Approximate values from a learned model for materials that may not exist (not calculations):

Formula	Space group	System	Functional	Result
CaV2O6 (201)	C2/m	from the bulk band edges	ML-hybrid DFT (HSE06)	VBM depth below vacuum 9.45 eV
Sr3LaZn6CuGe6	Pm	-	ML-DFT (r2SCAN)	predicted band-gap energy 0.00 eV
amorphous As95Sr5 oxide	-	-	an ML model of a learned potential	mass density (ρ) 3.61 g/cm³
Y5Se4S (10-14)	R-3m	-	ML-DFT (r2SCAN)	vacuum work function 2.60 eV